Approximate values from a learned model for materials that may not exist (not simulated directly)

Ag7Sn6 [R32, #155]
functional: ML-r²SCAN
B0: 70 GPa

IrCuBe2 [Fm-3m, #225], (110) surface plane
functional: ML-r²SCAN
E_vac − EF: 5.09 eV

BaSrIn2Se5 [P21/c, #14]
functional: ML-r²SCAN
modulus of rigidity (G): 17.0 GPa

amorphous Ta54Ge22Ba13Si11 oxide
functional: ML-r2SCAN+rVV10
remark: a learned potential made the glass
energy of formation ΔEf: -2.81 eV atom⁻¹

Rb2LiRuCl6 [P-3m1, #164]
functional: ML-r2SCAN+rVV10
average electron effective mass: 9.6 mₑ

Hf3CrF14 [P63, #173]
functional: ML-HSE06
electronic part of the relative permittivity (εel): 2.17

ZnCdSe (Zn content 18.75%)/AlAs interface, strained to ZnTe (001)
functional: ML-HSE06 + SOC
remark: this method failed a lab check
ΔEc (AlAs relative to Zn0.1875Cd0.8125Se): 0.64 eV

BaGe2PN5 [P212121, #19]
functional: ML-HSE06
electronic part of the relative permittivity (εel): 4.45

MoB on AlGaAs2(001)
functional: ML-r2SCAN with HSE06 band edges
remark: this method failed a lab check
electron Schottky barrier: 0.99 eV

LaCo12W6 [R-3m]
functional: ML-r²SCAN
average linear thermal expansion coefficient at 300 K: 8.0 10⁻⁶/K

Ta(110) on Ta-ended TaN(0001) (tungsten carbide structure)
functional: ML-r2SCAN+rVV10
remark: this method failed a lab check
work of separation: 5.82 J/m²

Nb3Pb on AlN(10-10)
functional: ML-r²SCAN
γ_int: 2.07 J/m²

Ti2NGe2 [R-3m, #166], (0001) surface plane
functional: ML-r²SCAN
E_vac − EF: 5.35 eV

Na3Ti3Ag9Se4S8 [P-43m, #215], T = 300 K
functional: ML-r2SCAN+rVV10
isotopically pure lattice thermal conductivity: 0.52 W/mK

AlVO(AsO4) [P-1], at 300 K
functional: ML-r2SCAN+U
isotopically pure lattice thermal conductivity: 10.4 W/mK

Sr2MnWO6 [P21/c], (11-1) surface
functional: ML-r2SCAN+U
E_surf: 1.08 J/m²

Sr7NiSn8O24 [Pm, #6]
functional: ML-HSE06
static relative permittivity: 16.7

InPSe2S2 [C2, #5], (211) surface plane
functional: ML-r2SCAN+rVV10
E_surf: 0.44 J/m²

Al3Sc(111)/YF3(010) interface
functional: ML-r2SCAN+rVV10 with HSE06 band edges
electron Schottky barrier: 3.18 eV

MoTe2 [P63/mmc], Y on Mo's site
functional: ML-r2SCAN+rVV10 with HSE06 band edges
remark: further charges may be stable
acceptor level (0/1-) above Ev: 0.38 eV

La2B3 [P63/mmc, #194], (10-11) surface plane
functional: ML-r²SCAN
E_vac − EF: 2.50 eV

AgSn2AlTe4 [I-42m, #121], Sn antisite on the Ag site (Sn_{Ag})
functional: ML-HSE06
remark: further charges may be stable
donor level (1+/0) above Ev: 0.79 eV

Mg2Si(111) (Fm-3m)/AlAs(111)A (F-43m)
functional: ML-r2SCAN+rVV10 with HSE06 band edges
ΔEv (Mg2Si relative to AlAs): 0.58 eV

84.7TiO2–5.8P2O5–9.5SiO2 glass (mol%)
functional: ML-r²SCAN
remark: a learned potential made the glass
ε(0): 20.5